Task: estimate the ML-r²SCAN+rVV10 result for RhIrS3(10-14) [R-3].
Answer: surface energy 1.4 J/m²

Q: What does ML-HSE06 give for a neutral vacant oxygen site in Mg3In2(PO4)4 [P21/c] (oxygen chemical potential at its upper limit)?
A: The formation energy is 4.5 eV.